## Os solute in Ni at 550 K
ML-r2SCAN results
free energy of solute segregation to grain boundaries: -0.15 eV

## Mg in Ni at 500 K
ML-r2SCAN results
free energy of solute segregation to grain boundaries: -0.58 eV